Estimated by a model fitted to DFT

Calculations on a defect pair of a substitutional silver atom and a substitutional selenium atom in cubic diamond (C) with ML-predicted HSE06 (remark: shallow levels aren't counted) yield a transition level above valence band (0/-1) of 2.94 eV.
With surrogate HSE06, we obtain for a defect pair of selenium incorporated on the oxygen sublattice and iron in an interstitial position in ZnGaInO4 in #10 (an ordered alloy) (remark: shallow levels aren't counted) a transition level above valence band (+2/+1) of 1.74 eV.
With estimated HSE06, we obtain for a defect pair of a substitutional selenium atom and fluorine in an interstitial position in Si (remark: shallow levels aren't counted) a transition level above valence band (+1/0) of 1.11 eV.
With ML-predicted HSE06, we obtain for a defect pair of molybdenum incorporated on the boron sublattice and a boron monovacancy in BN in #216 (remark: shallow levels aren't counted) a transition level above valence band (+2/+1) of 1.35 eV.
With ML-HSE06, we obtain for a defect pair of chlorine incorporated on the arsenic sublattice and cobalt in an interstitial position in GaAs (remark: shallow levels aren't counted) a transition level above valence band (+1/-1) of 1.34 eV.
With ML-estimated HSE06, we obtain for a defect pair of lanthanum incorporated on the molybdenum sublattice and tungsten incorporated on the molybdenum sublattice in molybdenite (MoS2) in #194 (remark: shallow levels aren't counted) a transition level above valence band (0/-1) of 0.29 eV.
Calculations on Ga on Ti's site next to interstitial Cu in rutile TiO2 in P42/mnm with ML-estimated HSE06 (remark: shallow levels aren't counted) yield a transition level above valence band (+2/+1) of 0.37 eV.
With surrogate HSE06, we obtain for Ba on Hf's site next to Cd on Hf's site in monoclinic HfO2 in P21/c (remark: shallow levels aren't counted) a transition level above valence band (-2/-3) of 2.43 eV.
With ML-estimated HSE06, we obtain for Ti on Zn's site next to interstitial H in wurtzite ZnO in P63mc (remark: shallow levels aren't counted) a transition level above valence band (+2/+1) of 2.29 eV.
Calculations on a defect pair of selenium incorporated on the silicon sublattice and fluorine in an interstitial position in 4H-SiC in #186 with estimated HSE06 (remark: shallow levels aren't counted) yield a transition level above valence band (0/-1) of 2.53 eV.
Calculations on a defect pair of hafnium incorporated on the aluminum sublattice and phosphorus incorporated on the aluminum sublattice in AlN with ML-HSE06 (remark: shallow levels aren't counted) yield a transition level above valence band (-1/-2) of 5.24 eV.
With ML-estimated HSE06, we obtain for a defect pair of lanthanum incorporated on the gallium sublattice and the oxygen self-interstitial in monoclinic Ga2O3 (remark: shallow levels aren't counted) a transition level above valence band (+2/+1) of 0.62 eV.
With ML-HSE06, we obtain for a defect pair of arsenic incorporated on the gallium sublattice and the nitrogen self-interstitial in GaN (remark: shallow levels aren't counted) a transition level above valence band (0/-1) of 2.9 eV.
Calculations on As on Mg's site next to Ba on Mg's site in MgO in Fm-3m with surrogate HSE06 (remark: shallow levels aren't counted) yield a transition level above valence band (+3/+2) of 2.12 eV.
Calculations on S on O's site next to Si on O's site in theta-Al2O3 in C2/m with ML-predicted HSE06 (remark: shallow levels aren't counted) yield a transition level above valence band (-1/-2) of 5.02 eV.
Calculations on a defect pair of titanium incorporated on the germanium sublattice and carbon in an interstitial position in tetragonal GeO2 with estimated HSE06 (remark: shallow levels aren't counted) yield a transition level above valence band (+4/+2) of 1.42 eV.
Calculations on a defect pair of arsenic incorporated on the tin sublattice and iron in an interstitial position in tetragonal rutile SnO2 with ML-HSE06 (remark: shallow levels aren't counted) yield a transition level above valence band (+2/+1) of 1.82 eV.
With surrogate HSE06, we obtain for a defect pair of silicon incorporated on the fluorine sublattice and the fluorine self-interstitial in fluorite CaF2 (remark: shallow levels aren't counted) a transition level above valence band (0/-1) of 5.72 eV.
Calculations on a defect pair of niobium incorporated on the silicon sublattice and copper in an interstitial position in sinoite (Si2N2O) with ML-estimated HSE06 (remark: shallow levels aren't counted) yield a transition level above valence band (0/-2) of 5.48 eV.
With ML-HSE06, we obtain for a defect pair of silver incorporated on the yttrium sublattice and titanium incorporated on the yttrium sublattice in cubic Y2O3 in #206 (remark: shallow levels aren't counted) a transition level above valence band (-1/-2) of 4.33 eV.
Calculations on Cd on Si's site next to P on Si's site in beta-Si3N4 in P63/m with ML-HSE06 (remark: shallow levels aren't counted) yield a transition level above valence band (-3/-5) of 5.78 eV.
Calculations on interstitial Li next to interstitial Li in diamond-cubic Ge in Fd-3m with surrogate HSE06 (remark: shallow levels aren't counted) yield a transition level above valence band (+2/0) of 0.63 eV.
Calculations on a defect pair of boron incorporated on the beryllium sublattice and boron incorporated on the beryllium sublattice in wurtzite BeO in #186 with estimated HSE06 (remark: shallow levels aren't counted) yield a transition level above valence band (-2/-3) of 8.42 eV.
Calculations on a defect pair of oxygen incorporated on the silicon sublattice and phosphorus incorporated on the germanium sublattice in zincblende Si0.5Ge0.5 (an ordered alloy) with ML-estimated HSE06 (remark: shallow levels aren't counted) yield a transition level above valence band (+1/0) of 0.65 eV.
With estimated HSE06, we obtain for F on O's site next to interstitial Fe in α-quartz SiO2 in P3221 (remark: shallow levels aren't counted) a transition level above valence band (+1/0) of 4.98 eV.
Calculations on a defect pair of phosphorus incorporated on the silicon sublattice and strontium incorporated on the silicon sublattice in hafnon (HfSiO4) with ML-HSE06 (remark: shallow levels aren't counted) yield a transition level above valence band (-1/-3) of 6.17 eV.
With ML-predicted HSE06, we obtain for a defect pair of silver incorporated on the copper sublattice and nitrogen in an interstitial position in Cu2O in #224 (remark: shallow levels aren't counted) a transition level above valence band (0/-1) of 1.17 eV.
With ML-estimated HSE06, we obtain for a defect pair of gallium incorporated on the scandium sublattice and hydrogen in an interstitial position in C-type Sc2O3 (remark: shallow levels aren't counted) a transition level above valence band (+1/-1) of 3.78 eV.
With ML-estimated HSE06, we obtain for a defect pair of arsenic incorporated on the indium sublattice and oxygen incorporated on the phosphorus sublattice in InP (remark: shallow levels aren't counted) a transition level above valence band (0/-1) of 1.31 eV.
Calculations on a defect pair of yttrium incorporated on the zirconium sublattice and the oxygen self-interstitial in ordered Hf0.5Zr0.5O2 in #7 (an ordered alloy) with ML-predicted HSE06 (remark: shallow levels aren't counted) yield a transition level above valence band (-1/-3) of 2.4 eV.
Calculations on a defect pair of chlorine incorporated on the oxygen sublattice and zinc incorporated on the aluminum sublattice in rhombohedral AlLaO3 with surrogate HSE06 (remark: shallow levels aren't counted) yield a transition level above valence band (+1/0) of 0.58 eV.
Calculations on a defect pair of titanium incorporated on the zirconium sublattice and nitrogen in an interstitial position in monoclinic ZrO2 in #14 with estimated HSE06 (remark: shallow levels aren't counted) yield a transition level above valence band (+5/+3) of 0.33 eV.